# Neural-network predictions for possibly hypothetical materials (not first-principles results)

With ML-DFT (r2SCAN), we obtain for CaSnO₃ (R3c, #161) (remark: without LO-TO splitting) an ω_max(Γ) of 709 cm^-1.
With ML-r2SCAN+rVV10, we obtain for Zn₂Cd₄TeSe₄S (P2₁, #4) (remark: without LO-TO splitting) an ω_max(Γ) of 271 cm^-1.
With ML-r2SCAN+U+rVV10, we obtain for Gd(LaO3)2·2H2O (P21/c) (remark: without LO-TO splitting) an ω_max(Γ) of 3775 cm^-1.
Calculations on Ba3TaAs3S (Pnma) with ML-r2SCAN+rVV10 (remark: without LO-TO splitting) yield an ω_max(Γ) of 384 cm^-1.